ML estimates for known or invented materials (not first-principles results):

We ran ML-DFT-r2SCAN on Lu2O2(O2) (Fmmm) and found that its electronic permittivity is 3.9.